# Properties predicted by machine learning for real and hypothetical materials

At the ML-r²SCAN level, Ba2Ca2CuAs5Pd3Au3 (P4/mmm, No. 123) shows a mean interband ε2 from 800 to 2500 nm of 17.1.

According to ML-r²SCAN, MgHfSm2O8 (C2/m, No. 12) (evaluated at temperature T = 300 K) has a tunnelling percent of conductivity of 5.3.

At the ML-r2SCAN+rVV10 level, tetragonal IrO2(110) on top of tetragonal Sr3Ti2O7(001) shows a shortest distance across of 2.00 Å.

At the ML-r²SCAN level, InCu2Y2 (Cmmm, No. 65) shows a Curie Weiss temperature of 65 K.

According to ML-r²SCAN, ZnPd3 (P-31m, No. 162) has an elastic constant (C44) of 42.9 GPa.

According to ML-r2SCAN+U+rVV10 shifted to the HSE06 gap, MnP4O12 (P21/c, No. 14) has a birefringence at 589 nm of 0.136.

At the ML-r²SCAN level, Zn4Ba5 (C2/m, No. 12) shows a states at the Fermi level of 0.94 per eV per atom.

According to ML-r²SCAN, ScYSrTe4 (P2/m, No. 10) has a cohesive energy of 4.40 eV/atom.